Neither calculated nor measured, every value below is a machine-learned model's estimate of what the named method would find. Some random noise has been added.

Note on an interstitial C atom at the interface between Gd5Si3 (relaxed from COD 1533596) and Ge(111) (remark: an idealized interface): interface segregation energy (referenced to the dopant inside the semiconductor, negative if the best interface site attracts it) with ML-predicted r²SCAN is -3.2 eV.
Question: For the Fe_i defect at the boundary between SiGe(110) and a film of Sc3Si5 (AlB2 type with ordered vacancies) (remark: an idealized interface), what is the interface segregation energy (lowest-energy interface site minus semiconductor bulk site) in ML-predicted r²SCAN? Answer: -3.4 eV.
Property: interface segregation energy (referenced to the dopant inside the semiconductor, negative if the best interface site attracts it); system: one Au atom in an interstitial position where WGe2 meets Ge(111) (remark: an idealized interface); ML-predicted r²SCAN value: -1.5 eV.
For In occupying one Ge site located at the Ge(111)/Mo3Si boundary (remark: an idealized interface), the dopant segregation energy (best interface site relative to the semiconductor interior, negative if the interface is preferred) at the ML-predicted r²SCAN level of theory is -0.88 eV.
ML-predicted r²SCAN predicts the interfacial segregation energy (energy at the preferred interface site, taking the semiconductor interior as zero) for one Al atom in place of a host Si atom at the plane of contact between a-Sc0.6La0.4O1.5 and Si(100) (remark: an idealized interface; a learned potential made the glass) to be -1.3 eV.
As for the Ga_Si substitutional defect at the plane of contact between Zn (hcp) and Si(110) (remark: an idealized interface), the bulk-to-interface segregation energy with ML-predicted r²SCAN comes out at -1.2 eV.
For the Zr interstitial at the buried interface of Hf5Si3-covered Ge(100) (remark: an idealized interface), we find the ML-predicted r²SCAN segregation energy (best interface site versus semiconductor bulk, negative values favour pile-up) to be -2.09 eV.
When a single Cu interstitial at the plane of contact between IrSn2 (relaxed from COD 9009019) and Si(110) (remark: an idealized interface) is treated with ML-predicted r²SCAN, the interface segregation energy (referenced to the dopant inside the semiconductor, negative if the best interface site attracts it) is about -1.8 eV.
As for the Zr_i defect at the interface of Ta on Ge(100) (remark: an idealized interface), the best-site segregation energy with ML-predicted r²SCAN comes out at -2.8 eV.
Note on an interface between a-Ti0.8Si0.2O2 and SiGe(100) containing interstitial Zn (remark: an idealized interface; a learned potential made the glass): segregation energy (energy change on moving the dopant from inside the semiconductor to its most stable interface site) with ML-predicted r²SCAN is -1.8 eV.
With ML-predicted r²SCAN, the segregation energy per atom (most stable interface position minus a position inside the semiconductor) for interstitial Cr located at the Si(111)/MoAl5 boundary (remark: an idealized interface) is -2.2 eV.
Our ML-predicted r²SCAN estimate of the minimum segregation energy (interface minus semiconductor interior, at the most favourable site) for the La (fcc)/Si(110) heterointerface hosting interstitial F (remark: an idealized interface) is -3.14 eV.
Question: For the As_Si substitutional defect sitting between the Tl (hcp) film and the SiGe(110) surface (remark: an idealized interface), what is the energy of segregation (dopant at the optimal interface site minus dopant in the semiconductor) in ML-predicted r²SCAN? Answer: -1.5 eV.
In the case of the C interstitial at an interface site in the Ca/Si(100) stack (remark: an idealized interface), the interfacial segregation energy (energy at the preferred interface site, taking the semiconductor interior as zero) from ML-predicted r²SCAN is -2.9 eV.
